orthorhombic ZnCaCl₄ (Pbcn) was studied in ML-r2SCAN+rVV10, where its mean sound speed equals 2.30 km/s.

rhombohedral CuPbSr₃O₆ (R3̄c) was studied in ML-r2SCAN+U, where its mean sound speed equals 3.18 km/s.

orthorhombic Fe₅La (Immm) was studied in ML-DFT (r2SCAN), where its mean sound speed equals 2.74 km/s.

orthorhombic SnMnMgO₄ (Imma) was studied in ML-DFT (r2SCAN), where its mean sound speed equals 3.89 km/s.

Within ML-DFT (r2SCAN), rhombohedral ZnPtTm₂ (R3m) is found to have a mean sound speed of 1.82 km/s.

Within ML-DFT (r2SCAN), orthorhombic CuBa₂N₂ (Cmce) is found to have a mean sound speed of 2.08 km/s.

Within ML-DFT (r2SCAN), cubic AlNiCoMg (F4̄3m) is found to have a mean sound speed of 4.32 km/s.

Within ML-DFT (r2SCAN), orthorhombic Pd₅SrSi₂ (Immm) is found to have a mean sound speed of 2.74 km/s.

Within ML-DFT (r2SCAN), rhombohedral TaInO₂ (R3̄m) is found to have a mean sound speed of 2.68 km/s.

SrLaGa (Cmcm) was studied in ML-DFT (r2SCAN), where its mean sound speed equals 2.08 km/s.

Y2PtCs (P31m) was studied in ML-DFT (r2SCAN), where its mean sound speed equals 1.50 km/s.

Y3Zn9Ga2 (Immm) was studied in ML-DFT (r2SCAN), where its mean sound speed equals 3.05 km/s.